Ca₃Si₂O₇ (#36) was studied in ML-r2SCAN, where its absolute value of the hydrostatic piezoelectric charge coefficient equals 1.48 pC/N.